Surrogate-model predictions for known or invented materials (not simulated directly):

Sc3SN (space group Pm-3m)
functional: ML-r²SCAN
plasma energy ħω_p (r2SCAN): 3.90 eV